Neural-network predictions (not calculations)

With an ML model of a dielectric-dependent hybrid with spin–orbit coupling, we obtain for PbHfO3/LaAl0.25Ga0.75O3 on KTa0.75Sb0.25O3(001) (remark: this method failed a lab check) a conduction band discontinuity ΔEc (positive if higher in LaAl0.25Ga0.75O3) of 1.74 eV. Calculations on a CaTi0.5Sn0.5O3/La0.5Y0.5Al0.25Lu0.75O3 heterostructure, strained to GdScO3 (001) with an ML model of a dielectric-dependent hybrid with spin–orbit coupling (remark: this method failed a lab check) yield a conduction band discontinuity ΔEc (positive if higher in La0.5Y0.5Al0.25Lu0.75O3) of 2.31 eV. With an ML model of a dielectric-dependent hybrid with spin–orbit coupling, we obtain for a β-Ga1.5In0.5O3/β-AlGa0.75In0.25O3 heterostructure, strained to β-Al1.25Ga0.75O3 (−201) (remark: this method failed a lab check) a conduction band discontinuity ΔEc (positive if higher in β-AlIn0.25Ga0.75O3) of 0.90 eV. With an ML model of a dielectric-dependent hybrid with spin–orbit coupling, we obtain for a β-AlGa0.75In0.25O3/β-Al1.25In0.25Ga0.5O3 heterostructure, strained to β-Ga2O3 (010) (remark: this method failed a lab check) a conduction band discontinuity ΔEc (positive if higher in β-Al1.25In0.25Ga0.5O3) of 0.13 eV. Calculations on β-Al0.5In0.25Ga1.25O3/β-AlIn0.25Ga0.75O3 on β-Al1.25Ga0.75O3(−201) with an ML model of a dielectric-dependent hybrid with spin–orbit coupling (remark: this method failed a lab check) yield a conduction band discontinuity ΔEc (positive if higher in β-AlIn0.25Ga0.75O3) of 0.39 eV. With an ML model of a dielectric-dependent hybrid with spin–orbit coupling, we obtain for a KSb0.5Nb0.5O3/PbHfO3 heterostructure, strained to GdScO3 (001) (remark: this method failed a lab check) a conduction band discontinuity ΔEc (positive if higher in PbHfO3) of -0.14 eV. Calculations on a β-Ga1.5In0.5O3/β-Ga2O3 heterostructure, strained to β-Ga2O3 (010) with an ML model of a dielectric-dependent hybrid with spin–orbit coupling (remark: this method failed a lab check) yield a conduction band discontinuity ΔEc (positive if higher in β-Ga2O3) of 0.50 eV. With an ML model of a dielectric-dependent hybrid with spin–orbit coupling, we obtain for La0.5Bi0.5ScO3/K0.5Ag0.5SbO3 on KTaO3(001) (remark: this method failed a lab check) a conduction band discontinuity ΔEc (positive if higher in K0.5Ag0.5SbO3) of -3.14 eV. Calculations on a BaTi0.75Hf0.25O3/BaSnO3 heterostructure, strained to SrTiO3 (001) with an ML model of a dielectric-dependent hybrid with spin–orbit coupling (remark: this method failed a lab check) yield a conduction band discontinuity ΔEc (positive if higher in BaSnO3) of -0.36 eV. With an ML model of a dielectric-dependent hybrid with spin–orbit coupling, we obtain for a β-Ga2O3/β-Al1.25In0.5Ga0.25O3 heterostructure, strained to β-Al0.25Ga1.75O3 (010) (remark: this method failed a lab check) a conduction band discontinuity ΔEc (positive if higher in β-Al1.25In0.5Ga0.25O3) of 0.37 eV. Calculations on a β-Al1.5In0.25Ga0.25O3/β-In0.5Al0.5GaO3 heterostructure, strained to β-Ga2O3 (−201) with an ML model of a dielectric-dependent hybrid with spin–orbit coupling (remark: this method failed a lab check) yield a conduction band discontinuity ΔEc (positive if higher in β-Al0.5In0.5GaO3) of -0.89 eV. With an ML model of a dielectric-dependent hybrid with spin–orbit coupling, we obtain for BiGaO3/PbSn0.5Ti0.5O3 on LaGaO3(001) (remark: this method failed a lab check) a conduction band discontinuity ΔEc (positive if higher in PbSn0.5Ti0.5O3) of -0.05 eV. With an ML model of a dielectric-dependent hybrid with spin–orbit coupling, we obtain for a β-Ga1.5In0.5O3/β-Ga2O3 heterostructure, strained to β-Al0.25In0.25Ga1.5O3 (010) (remark: this method failed a lab check) a conduction band discontinuity ΔEc (positive if higher in β-Ga2O3) of 0.43 eV. With an ML model of a dielectric-dependent hybrid with spin–orbit coupling, we obtain for a PbTi0.5Sn0.5O3/SrTi0.75Sn0.25O3 heterostructure, strained to K0.5Ag0.5TaO3 (001) (remark: this method failed a lab check) a conduction band discontinuity ΔEc (positive if higher in SrSn0.25Ti0.75O3) of -0.26 eV. With an ML model of a dielectric-dependent hybrid with spin–orbit coupling, we obtain for a β-Al1.25In0.25Ga0.5O3/β-Ga0.75Al1.25O3 heterostructure, strained to β-Ga2O3 (001) (remark: this method failed a lab check) a conduction band discontinuity ΔEc (positive if higher in β-Al1.25Ga0.75O3) of 0.43 eV. Calculations on a β-Al1.25In0.25Ga0.5O3/β-Ga1.5In0.5O3 heterostructure, strained to β-Ga2O3 (010) with an ML model of a dielectric-dependent hybrid with spin–orbit coupling (remark: this method failed a lab check) yield a conduction band discontinuity ΔEc (positive if higher in β-In0.5Ga1.5O3) of -1.24 eV. Calculations on a β-Ga1.5Al0.5O3/β-Al0.5In0.25Ga1.25O3 heterostructure, strained to β-In0.25Ga1.75O3 (010) with an ML model of a dielectric-dependent hybrid with spin–orbit coupling (remark: this method failed a lab check) yield a conduction band discontinuity ΔEc (positive if higher in β-Al0.5In0.25Ga1.25O3) of -0.19 eV. Calculations on a KSb0.25Ta0.75O3/BiScO3 heterostructure, strained to SrTiO3 (001) with an ML model of a dielectric-dependent hybrid with spin–orbit coupling (remark: this method failed a lab check) yield a conduction band discontinuity ΔEc (positive if higher in BiScO3) of 0.58 eV. Calculations on β-Al0.5Ga1.5O3/β-Al0.25In0.25Ga1.5O3 on β-Al0.75Ga1.25O3(010) with an ML model of a dielectric-dependent hybrid with spin–orbit coupling (remark: this method failed a lab check) yield a conduction band discontinuity ΔEc (positive if higher in β-Al0.25In0.25Ga1.5O3) of -0.55 eV. Calculations on a Ca0.5Pb0.5Zr0.25Ti0.75O3/LaSc0.5Ga0.5O3 heterostructure, strained to KTaO3 (001) with an ML model of a dielectric-dependent hybrid with spin–orbit coupling (remark: this method failed a lab check) yield a conduction band discontinuity ΔEc (positive if higher in LaGa0.5Sc0.5O3) of 2.88 eV. With an ML model of a dielectric-dependent hybrid with spin–orbit coupling, we obtain for a β-Ga1.75Al0.25O3/β-Ga2O3 heterostructure, strained to β-AlIn0.25Ga0.75O3 (001) (remark: this method failed a lab check) a conduction band discontinuity ΔEc (positive if higher in β-Ga2O3) of -0.19 eV. With an ML model of a dielectric-dependent hybrid with spin–orbit coupling, we obtain for an YLuO3/KNb0.5Ta0.5O3 heterostructure, strained to KTa0.75Nb0.25O3 (001) (remark: this method failed a lab check) a conduction band discontinuity ΔEc (positive if higher in KTa0.5Nb0.5O3) of -3.36 eV. Calculations on NaTa0.25Sb0.75O3/BaTiO3 on GdScO3(001) with an ML model of a dielectric-dependent hybrid with spin–orbit coupling (remark: this method failed a lab check) yield a conduction band discontinuity ΔEc (positive if higher in BaTiO3) of 0.17 eV. With an ML model of a dielectric-dependent hybrid with spin–orbit coupling, we obtain for a SrTiO3/SrTi0.75Zr0.25O3 heterostructure, strained to AgTaO3 (001) (remark: this method failed a lab check) a conduction band discontinuity ΔEc (positive if higher in SrZr0.25Ti0.75O3) of -0.03 eV. With an ML model of a dielectric-dependent hybrid with spin–orbit coupling, we obtain for a KNbO3/PbTiO3 heterostructure, strained to Ba0.5Pb0.5TiO3 (001) (remark: this method failed a lab check) a conduction band discontinuity ΔEc (positive if higher in PbTiO3) of 0.52 eV. With an ML model of a dielectric-dependent hybrid with spin–orbit coupling, we obtain for a PbZrO3/Pb0.5Ba0.5ZrO3 heterostructure, strained to PbZr0.5Ti0.5O3 (001) (remark: this method failed a lab check) a conduction band discontinuity ΔEc (positive if higher in Ba0.5Pb0.5ZrO3) of 0.51 eV. Calculations on LaScO3/PbTiO3 on SrTiO3(001) with an ML model of a dielectric-dependent hybrid with spin–orbit coupling (remark: this method failed a lab check) yield a conduction band discontinuity ΔEc (positive if higher in PbTiO3) of -2.82 eV. With an ML model of a dielectric-dependent hybrid with spin–orbit coupling, we obtain for β-AlIn0.25Ga0.75O3/β-AlGaO3 on β-Al1.5Ga0.5O3(−201) (remark: this method failed a lab check) a conduction band discontinuity ΔEc (positive if higher in β-AlGaO3) of 0.32 eV. Calculations on a β-Ga1.75Al0.25O3/β-Ga1.5In0.5O3 heterostructure, strained to β-Ga2O3 (010) with an ML model of a dielectric-dependent hybrid with spin–orbit coupling (remark: this method failed a lab check) yield a conduction band discontinuity ΔEc (positive if higher in β-In0.5Ga1.5O3) of -0.75 eV. With an ML model of a dielectric-dependent hybrid with spin–orbit coupling, we obtain for a β-Ga0.5Al1.5O3/β-AlGaO3 heterostructure, strained to β-Al0.5Ga1.5O3 (001) (remark: this method failed a lab check) a conduction band discontinuity ΔEc (positive if higher in β-AlGaO3) of -0.39 eV. With an ML model of a dielectric-dependent hybrid with spin–orbit coupling, we obtain for a β-Ga0.5Al1.5O3/β-Ga2O3 heterostructure, strained to β-Ga2O3 (001) (remark: this method failed a lab check) a conduction band discontinuity ΔEc (positive if higher in β-Ga2O3) of -1.27 eV. With an ML model of a dielectric-dependent hybrid with spin–orbit coupling, we obtain for a LaScO3/BaGe0.25Zr0.75O3 heterostructure, strained to LaGaO3 (001) (remark: this method failed a lab check) a conduction band discontinuity ΔEc (positive if higher in BaZr0.75Ge0.25O3) of -1.19 eV.